# Neural-network predictions for real and hypothetical materials (not first-principles results)

| crystal | symmetry | theory | remark | result |
|---|---|---|---|---|
| Zn$_2$InAsSe$_2$ | Imm2 | ML-HSE | - | predicted VBM–CBM gap 1.48 eV |
| CsCuGeS$_4$ | P4$_2$/mnm | ML-r2SCAN+rVV10 | - | isotope-pure κ$_{ph}$ at room temperature, averaged over directions (BTE, r2SCAN) 1.12 W m⁻¹ K⁻¹ |
| bilayer Pd2WTe2 | - | ML-r2SCAN+rVV10 | this method failed a lab check | work of separation W$_{sep}$ 0.397 J m⁻² |
| ordered Mo$_{0.125}$W$_{0.875}$S$_2$ | Cm | ML-HSE06+D3 | - | formation energy from the elements -0.89 eV/atom |